Estimated by a model fitted to DFT

ML-predicted HSE06 gives the first-neighbour pair formed by a single O atom replacing C and substitutional Ag on the Si site in 4H-SiC an equilibrium binding energy at the valence band's top of 1.52 eV.
surrogate HSE06 gives the Sn_Al-Mn_i complex in alpha-Al2O3 [R-3c] a binding energy (positive if they attract) (between neutral defects) of 1.34 eV.
ML-HSE06 gives Y on Hf's site next to interstitial O in monoclinic HfO2 a binding energy of the pair in charge state 0 of 0.64 eV.